Estimated by a model fitted to DFT

the BaAg5(0001) (P6/mmm)/SnSe(010) (Cmcm) interface was studied in surrogate r2SCAN+rVV10 (remark: this method failed a lab check: work of separation), where its work of separation per unit area equals 0.93 J/m2. Fd-3m LiGa(111) on I41/a CaWO4(112) was studied in surrogate r2SCAN+rVV10 (remark: this method failed a lab check: work of separation), where its work of separation per unit area equals 0.8 J/m2. Within surrogate r2SCAN+rVV10, P4/mmm PdHg(111) on Fm-3m PtIn2(110) is found to have a work of separation per unit area of 2.17 J/m2. Within surrogate r2SCAN+rVV10, P4/mmm CoPt(101) on P21/m TaSe3(10-1) is found to have a work of separation per unit area of 0.88 J/m2. Within surrogate r2SCAN+rVV10, the CoSi2(111) (Fm-3m)/BaTiF6(11-20) (R-3m) interface (remark: this method failed a lab check: work of separation) is found to have a work of separation per unit area of 0.42 J/m2. the Pd(111) (Fm-3m)/CuGaS2(101) (I-42d) interface was studied in surrogate r2SCAN+rVV10 (remark: this method failed a lab check: work of separation), where its work of separation per unit area equals 1.83 J/m2. the VH2(111) (Fm-3m)/LuRh2(110) (Fd-3m) interface was studied in surrogate r2SCAN+rVV10, where its work of separation per unit area equals 3.06 J/m2. the LuMg(100) (Pm-3m)/YGa2(0001) (P6/mmm) interface was studied in surrogate r2SCAN+rVV10, where its work of separation per unit area equals 3.03 J/m2. Within surrogate r2SCAN+rVV10, the MoSi2(001) (I4/mmm)/LuNbO4(010) (C2/c) interface (remark: this method failed a lab check: work of separation) is found to have a work of separation per unit area of 1.11 J/m2. Within surrogate r2SCAN+rVV10, the Sc5Ge3(10-10) (P63/mcm)/TiB2(0001) (P6/mmm) interface is found to have a work of separation per unit area of 4.6 J/m2. Within surrogate r2SCAN+rVV10, Pm-3m LuPd(110) on C2/c Ta2O5(100) (remark: this method failed a lab check: work of separation) is found to have a work of separation per unit area of 2.01 J/m2. Within surrogate r2SCAN+rVV10, Fd-3m YRh2(110) on I4/mmm Pa(110) is found to have a work of separation per unit area of 4.84 J/m2. the WC(11-20) (P-6m2)/TaB2(10-12) (P6/mmm) interface was studied in surrogate r2SCAN+rVV10, where its work of separation per unit area equals 3.84 J/m2. Within surrogate r2SCAN+rVV10, Cmc21 SrBi2Ta2O9(100) on I41/a SrWO4(001) is found to have a work of separation per unit area of 1.18 J/m2. Within surrogate r2SCAN+rVV10, the SrIn2P2(0001) (P63/mmc)/Ag2BaSnS4(100) (I222) interface is found to have a work of separation per unit area of 1.19 J/m2. the Ta(111) (Im-3m)/Ru(0001) (P63/mmc) interface was studied in surrogate r2SCAN+rVV10, where its work of separation per unit area equals 5.07 J/m2. the Ti5Al2C3(0001) (R-3m)/InSe(0001) (P63/mmc) interface was studied in surrogate r2SCAN+rVV10 (remark: this method failed a lab check: work of separation), where its work of separation per unit area equals 2.37 J/m2. the AuSn4(010) (Ccce)/SnO2(100) (P42/mnm) interface was studied in surrogate r2SCAN+rVV10 (remark: this method failed a lab check: work of separation), where its work of separation per unit area equals 0.77 J/m2. Fm-3m YSb(100) on P-6m2 NbN(10-10) was studied in surrogate r2SCAN+rVV10, where its work of separation per unit area equals 1.12 J/m2. Im-3m Ta(110) on I-4 Zr3Te(110) was studied in surrogate r2SCAN+rVV10, where its work of separation per unit area equals 3.94 J/m2. Within surrogate r2SCAN+rVV10, the Rb2S(110) (Fm-3m)/Rh2O3(100) (Pbcn) interface is found to have a work of separation per unit area of 0.9 J/m2. Within surrogate r2SCAN+rVV10, the KCl(100) (Fm-3m)/InAs(100) (F-43m) interface is found to have a work of separation per unit area of 0.35 J/m2. the LuMg(110) (Pm-3m)/Al2O3(100) (C2/m) interface was studied in surrogate r2SCAN+rVV10 (remark: this method failed a lab check: work of separation), where its work of separation per unit area equals 0.83 J/m2. Within surrogate r2SCAN+rVV10, CuZn(110) in contact with Ti-terminated TiB2(0001) (aluminium diboride structure) (remark: this method has passed no lab check, and failed one on pairs that react) is found to have an interface separation energy of 4.1 J/m2.